InAs0.75P0.25/In0.75Al0.25As0.5625Sb0.4375 on GaSb(110)
functional: ML-HSE06 with spin–orbit coupling
remark: this method failed a lab check
electron barrier from the first layer into the second: 0.5 eV

orthorhombic AsCaCs in C222₁
functional: ML-DFT (r2SCAN)
electronic permittivity by r2SCAN: 5.7